Estimates, from a fitted model

Na2Al2Ge3O10 datasheet
ML-estimated band gap (typ.): 5.38 eV
# room-temperature ML-estimated thermal conductivity for CoSbSr
value = '1.12 W/(m K)'